According to ML-r2SCAN+rVV10, VN(100) on top of YMg(100) has an interfacial contact potential of 0.74 eV.